Surrogate-model predictions

## diamond cubic Si in Fd-3m, P on Si's site next to interstitial C
estimated DFT-HSE06 results
remark: shallow levels aren't counted
(0/1+) donor level above the valence band: 0.57 eV

## monoclinic ZrO2 in P21/c, O on Zr's site next to interstitial N
ML-DFT-HSE06 results
remark: shallow levels aren't counted
(5−/4−) transition level above the valence band: 4.75 eV

## 4H-CSi, pair made of a phosphorus atom occupying a silicon lattice site and a vanadium interstitial defect
ML-estimated DFT-HSE06 results
remark: shallow levels aren't counted
(2+/3+) triple donor level above the valence band: 0.8 eV

## monoclinic HfO2, carbon–tellurium complex (C_Hf–Te_O)
estimated DFT-HSE06 results
remark: shallow levels aren't counted
(4−/2−) transition level above the valence band: 5.04 eV

## β-Ga2O3 in C2/m, interstitial Cr next to interstitial Li
ML-DFT-HSE06 results
remark: shallow levels aren't counted
(3+/4+) transition level above the valence band: 1.03 eV

## sapphire (Al2O3), sulfur–silicon complex (S_O–Si_Al)
ML-predicted DFT-HSE06 results
remark: shallow levels aren't counted
(1+/3+) transition level above the valence band: 1.15 eV

## α-quartz SiO2 in P3221, Sr on Si's site next to a vacancy of Si
ML-predicted DFT-HSE06 results
remark: shallow levels aren't counted
(1−/0) acceptor level above the valence band: 2.98 eV

## bixbyite In2O3, copper–oxygen complex (Cu_In–O_i)
estimated DFT-HSE06 results
remark: shallow levels aren't counted
(1+/2+) double donor level above the valence band: 0.5 eV

## rutile GeO2 in P4_2/mnm, tetragonal, calcium–vacancy complex (Ca_Ge–V_Ge)
ML-estimated DFT-HSE06 results
remark: shallow levels aren't counted
(2−/1−) double acceptor level above the valence band: 1.77 eV